ML estimates for known or invented materials (not first-principles results).

Calculations on a (100)-oriented surface of Th2Pt2Sn (P4/mbm, No. 127) with ML-r²SCAN yield a surface energy of 1.31 J/m^2.